Formula, Theory, Remark, Electron barrier [eV]
V(110) (Im-3m)/C(110) (Fd-3m) contact, ML-r²SCAN+rVV10 with HSE06 band edges, this method failed a lab check, 4.3